Surrogate-model predictions

According to ML-predicted HSE06, the nearest-neighbour pair of substitutional Si on the La site and Si substituting for La in hexagonal La2O3 (space group P-3m1) has a neutral complex dissociation energy of 0.96 eV.